Neural-network predictions for materials that may not exist:

ML-r2SCAN+rVV10 with HSE06 band edges run on R-3m Sb2Te3(0001) on I4/mmm Ca4As2O(101) finished: valence offset (film less substrate) = 0.0 eV
ML-r2SCAN+rVV10 run on wurtz-kesterite Li2ZnSnSe4, (010)-oriented surface finished: surface energy = 0.4 J/m²
ML-r2SCAN with HSE06 band edges run on strontium orthostannate (Sr2SnO4) in I4/mmm, Rb atom occupying a Sr lattice site (remark: further charges may be stable) finished: transition level above valence band (0/-1) = 1.1 eV
ML-DFT (r2SCAN) run on Dy7Nb4In12Ni2Au7 in Cmmm finished: resistivity at 300 K = 71 μΩ cm
ML-r2SCAN+rVV10 run on FrH2Cl3 in C2/c finished: mean electron effective mass = 0.4 electron masses
ML-r2SCAN+rVV10 run on non-crystalline P0.38Hf0.38Si0.2La0.04O2.17 (remark: a learned potential made the glass) finished: density = 4.7 g/cm³
ML-r2SCAN+rVV10 with HSE06 band edges run on P-3m1 SrMg2Sb2(0001) on Fm-3m Tl2PtCl6(111) finished: valence offset (film less substrate) = 2.1 eV
ML-r2SCAN with hybrid band edges run on Si/Ge0.6Be0.4O1.6 interface (remark: a learned potential made the glass; this method failed a lab check) finished: electron barrier = 0.9 eV
ML-r2SCAN+rVV10 with HSE06 band edges run on Ca3PN(100)/Si(111) junction finished: valence offset (film less substrate) = 0.1 eV
ML-r2SCAN+D3 run on non-crystalline Se0.35S0.28Si0.22Ge0.15 (remark: a learned potential made the glass) finished: predicted gap without tail states = 2.2 eV
ML-r2SCAN+rVV10 run on Os(0001)/ML α-In2Se3 (octahedral In down) finished: unrelaxed work of separation = 2.5 J/m²
ML-DFT (r2SCAN) run on CaHfTaIr2 in I-4m2 finished: formation energy = -0.7 eV per atom